* CrGe2 (space group I4/mcm), Ge diffusing interstitially, path: the easiest: ML-r2SCAN on a learned potential's paths migration barrier 0.19 eV
* K4TiO4 (space group P-1): ML-hybrid DFT (HSE06) estimated band gap 4.74 eV
* IrPO (space group P213): ML-hybrid DFT (HSE06) electronic permittivity 10.0
* WS2 monolayer in contact with ZrSiTe: ML-r2SCAN+rVV10 with HSE06 band edges (remark: this method failed a lab check) electron barrier 1.14 eV